According to ML-r2SCAN+rVV10, BL TiOSe (remark: this method failed a lab check) has a work of adhesion (Wad) of 0.32 J m-2.
According to ML-r2SCAN+rVV10, BL NbSe₄Cl (remark: this method failed a lab check) has a work of adhesion (Wad) of 0.28 J m-2.
According to ML-r2SCAN+rVV10, BL CdBr₂ (remark: this method failed a lab check) has a work of adhesion (Wad) of 0.18 J m-2.
According to ML-r2SCAN+rVV10, BL La₂GeBr₂ (remark: this method failed a lab check) has a work of adhesion (Wad) of 0.20 J m-2.
At the ML-r2SCAN+rVV10 level, BL TaSe₂Br₂ (remark: this method failed a lab check) shows a work of adhesion (Wad) of 0.23 J m-2.
According to ML-r2SCAN+rVV10, BL ReO₃Cl (remark: this method failed a lab check) has a work of adhesion (Wad) of 0.22 J m-2.
According to ML-r2SCAN+rVV10, BL MgAc₂S₄ (remark: this method failed a lab check) has a work of adhesion (Wad) of 0.37 J m-2.
At the ML-r2SCAN+rVV10 level, BL Hf₂BiSe₂ (remark: this method failed a lab check) shows a work of adhesion (Wad) of 0.38 J m-2.
At the ML-r2SCAN+rVV10 level, bilayer VO(OH)2 (remark: this method failed a lab check) shows a work of adhesion (Wad) of 0.93 J m-2.
According to ML-r2SCAN+rVV10, BL AcS₃ (remark: this method failed a lab check) has a work of adhesion (Wad) of 0.30 J m-2.
At the ML-r2SCAN+rVV10 level, BL NbMoS₄ (remark: this method failed a lab check) shows a work of adhesion (Wad) of 0.38 J m-2.
According to ML-r2SCAN+rVV10, BL ScOCl (remark: this method failed a lab check) has a work of adhesion (Wad) of 0.21 J m-2.